Compound; Symmetry; System; Functional; Remark; Charge-state transition level (0/-1) referenced to the VBM [eV]
Cd2TeSe; I-42d; N on Se's site; ML-DFT-HSE06; further charges may be stable; 0.05
Ti₉Tl₄In₁₂Si₃O₄₈; P4mm, No. 99; indium-site lanthanum; ML-DFT-HSE06; further charges may be stable; 3.17
CuP2Se; Pbca; I on Se's site; ML-DFT-HSE06; further charges may be stable; 0.92
MnSn(BO3)2; Pmn21; Sb on Sn's site; ML-r2SCAN with HSE06 band edges; further charges may be stable; 2.55